Calculated results with some random noise added

approximate HSE predicts that the Mg_Ga–Sn_Ga complex in hexagonal GaN has a binding energy of the complex (Mg_Ga⁻ + Sn_Ga⁺ ⇌ (Mg_Ga-Sn_Ga)⁰, > 0 is attractive) of 0.25 eV.

approximate HSE predicts that the Fᵢ–Fᵢ complex in diamond cubic Si (space group Fd-3m, No. 227) has a binding energy of the complex (neutral pair from neutral constituents, > 0 is attractive) of 2.37 eV.